Predictions of a model fitted to DFT for materials that may not exist (not calculations):

With ML-r²SCAN+rVV10 with HSE06 band edges, we obtain for Co(0001) (P63/mmc)/BAs(110) (F-43m), lattice match 3 (remark: this method failed a lab check) an electron injection barrier of 1.23 eV.